Si4 Ti2 V3 (P4₁2₁2, No. 92), (110) surface; ML-r2SCAN meta-GGA; azimuthally averaged tensile surface stress 2.4 N/m
Cu4 S3 Tl1 (P4/mmm, No. 123), (100) surface; ML-r2SCAN meta-GGA; azimuthally averaged tensile surface stress -0.1 N/m
Ba2 In1 Sc1 Se5 (Cmc2₁, No. 36), (010) surface; ML-r2SCAN+rVV10; azimuthally averaged tensile surface stress 0.3 N/m
Co1 N3 Sr1 (Cmcm, No. 63), (021) surface; ML-r2SCAN meta-GGA; azimuthally averaged tensile surface stress 0.2 N/m
Ni2 Se6 Ta9 (P6̄2m, No. 189), (0001) surface; ML-r2SCAN+rVV10; azimuthally averaged tensile surface stress 0.6 N/m
B1 F4 Fr1 (Pnma, No. 62), (001) surface; ML-r2SCAN meta-GGA; azimuthally averaged tensile surface stress 0.2 N/m
Ge3 Ru2 Zr3 (Cmcm, No. 63), (100) surface; ML-r2SCAN meta-GGA; azimuthally averaged tensile surface stress 1.8 N/m
TaWAg2 (P4/mmm), (216) surface; ML-r2SCAN meta-GGA; azimuthally averaged tensile surface stress 2.1 N/m
Pt2 Tm1 (I4/mmm, No. 139), (101) surface; ML-r2SCAN meta-GGA; azimuthally averaged tensile surface stress 1.7 N/m
Sr3Ir (Cmcm), (010) surface; ML-r2SCAN meta-GGA; azimuthally averaged tensile surface stress 0.6 N/m
BaRu6Ag2 (C2/m), (001) surface; ML-r2SCAN meta-GGA; azimuthally averaged tensile surface stress 0.7 N/m
Hf3 Mo3 N2 Se6 Zr8 (Pmmn, No. 59), (010) surface; ML-r2SCAN meta-GGA; azimuthally averaged tensile surface stress 1.3 N/m
Au1 Ca1 Sr1 W3 (Fmmm, No. 69), (010) surface; ML-r2SCAN meta-GGA; azimuthally averaged tensile surface stress 1.0 N/m
N1 O2 Ti1 Y1 (C2/c, No. 15), (100) surface; ML-r2SCAN meta-GGA; azimuthally averaged tensile surface stress 0.7 N/m
Gd1 O5 Pb1 Y1 (C2/m, No. 12), (001) surface; ML-r2SCAN meta-GGA; azimuthally averaged tensile surface stress 1.1 N/m
In4 Mg1 Pd5 (P4/mmm, No. 123), (110) surface; ML-r2SCAN meta-GGA; azimuthally averaged tensile surface stress 2.5 N/m